{"compound": "MnCo2AuP (manganese cobalt gold phosphide)", "space_group": "#11", "method": "ML-DFT-r2SCAN", "transverse sound speed [km/s]": 2.34}
{"compound": "Co3Al2Ge (cobalt aluminum germanide)", "space_group": "#194", "method": "ML-DFT-r2SCAN", "transverse sound speed [km/s]": 3.71}
{"compound": "Mg-Ti-Ni compound MgTiNi", "space_group": "#69", "method": "ML-DFT-r2SCAN", "transverse sound speed [km/s]": 2.86}
{"compound": "Y5Se6 (yttrium selenide)", "space_group": "#12", "method": "ML-r2SCAN+rVV10", "transverse sound speed [km/s]": 2.77}
{"compound": "Ti-V-Ru compound Ti3VRu2", "space_group": "#123", "method": "ML-DFT-r2SCAN", "transverse sound speed [km/s]": 3.62}
{"compound": "La-Hg-Sn compound La4Hg3Sn", "space_group": "#25", "method": "ML-DFT-r2SCAN", "transverse sound speed [km/s]": 1.53}
{"compound": "NiIrSb4 (nickel iridium antimonide)", "space_group": "#10", "method": "ML-r2SCAN+rVV10", "transverse sound speed [km/s]": 2.45}
{"compound": "Na12BiNb3O16 (sodium bismuth niobium oxide)", "space_group": "#160", "method": "ML-DFT-r2SCAN", "transverse sound speed [km/s]": 3.17}
{"compound": "ZnMn2SnO6 (zinc manganese tin oxide)", "space_group": "#1", "method": "ML-r2SCAN+U", "transverse sound speed [km/s]": 3.38}
{"compound": "Mg2AlVN4 (magnesium aluminum vanadium nitride)", "space_group": "#82", "method": "ML-r2SCAN+rVV10", "transverse sound speed [km/s]": 4.82}
{"compound": "Ba6Cr2Mo2O", "space_group": "C2", "method": "ML-r2SCAN+rVV10", "transverse sound speed [km/s]": 1.33}
{"compound": "Sr-Ni-Rh-Ga compound SrNi2RhGa4", "space_group": "#1", "method": "ML-DFT-r2SCAN", "transverse sound speed [km/s]": 2.43}
{"compound": "Ba8La7Ni8BiIr8", "space_group": "#6", "method": "ML-r2SCAN+rVV10", "transverse sound speed [km/s]": 1.47}
{"compound": "Y8Mg4Cd3Ni2Pd", "space_group": "#10", "method": "ML-DFT-r2SCAN", "transverse sound speed [km/s]": 2.20}
{"compound": "Hf-V-Ga-Ru compound Hf2VGa3Ru6", "space_group": "#164", "method": "ML-DFT-r2SCAN", "transverse sound speed [km/s]": 3.05}
{"compound": "Mn2RhN (manganese rhodium nitride)", "space_group": "#166", "method": "ML-DFT-r2SCAN", "transverse sound speed [km/s]": 3.34}
{"compound": "ScIrC2 (scandium iridium carbide)", "space_group": "#38", "method": "ML-DFT-r2SCAN", "transverse sound speed [km/s]": 3.34}
{"compound": "YV4Ga7FeCu5", "space_group": "#65", "method": "ML-DFT-r2SCAN", "transverse sound speed [km/s]": 3.09}
{"compound": "KSi2V3O9", "space_group": "#2", "method": "ML-r2SCAN+U", "transverse sound speed [km/s]": 4.01}
{"compound": "YTa7O9 (yttrium tantalum oxide)", "space_group": "#123", "method": "ML-r2SCAN+U", "transverse sound speed [km/s]": 3.48}
{"compound": "Ba2Ru4BiAs3 (barium ruthenium bismuth arsenide)", "space_group": "#115", "method": "ML-r2SCAN+rVV10", "transverse sound speed [km/s]": 2.14}
{"compound": "AgCu7Ga8O16 (silver copper gallium oxide)", "space_group": "#12", "method": "ML-DFT-r2SCAN", "transverse sound speed [km/s]": 3.04}
{"compound": "Ca2PdZn2", "space_group": "C2/m", "method": "ML-DFT-r2SCAN", "transverse sound speed [km/s]": 1.86}
{"compound": "CoGe8Sn2S2", "space_group": "I-4m2", "method": "ML-DFT-r2SCAN", "transverse sound speed [km/s]": 2.62}